Values estimated by a neural network for materials that may not exist

When the La$_3$Sn$_7$/ZnSe(110) contact is calculated with ML-DFT (r2SCAN), the interface energy is -0.5 J/m2.

We ran ML-DFT (r2SCAN) on amorphous Zr51Al29Si16Ta4 oxide (remark: a learned potential made the glass) and found that its DC dielectric constant is 15.

When a vanadium atom occupying a Zr lattice site in triclinic CaZrGeO$_5$ (No. 2) is calculated with ML-hybrid DFT (HSE06) (remark: further charges may be stable), the acceptor ionization energy (0/−) is 3.3 eV.

We ran ML-DFT (r2SCAN) on cubic Au$_2$Sr (No. 227) and found that its B$_0$ is 73 GPa.

We ran ML-r²SCAN with hybrid band edges on the GaN–a-Ba$_2$Y$_2$O$_5$ interface (remark: a learned potential made the glass; this method failed a lab check) and found that its conduction band offset (CBO, barrier for electrons) is 1.2 eV.

When monoclinic CuFeAs2O7 (No. 5) is calculated with ML-r²SCAN+U (remark: without LO-TO splitting), the highest Γ-point phonon frequency is 885 cm^-1.

We ran ML-r²SCAN with HSE06's shift on a-WTiO$_x$ (W:Ti = 58:42) (remark: a learned potential made the glass; this method failed a lab check) and found that its predicted Tauc gap is 4.0 eV.

We ran ML-DFT (r2SCAN) on trigonal Cs$_2$NbAgH$_6$ (No. 164) and found that its CBM effective mass is 1.2 mₑ.